compound  symmetry  case  method  remark  result
Cr₇GaNd₈O₂₄  #2  -  ML-r2SCAN+U  -  bulk elastic modulus 195 GPa
Ba5(PO4)3Cl  P63/m  interstitial H  ML-hybrid DFT (HSE06)  further charges may be stable  donor level (+1/0) above E_v 4.34 eV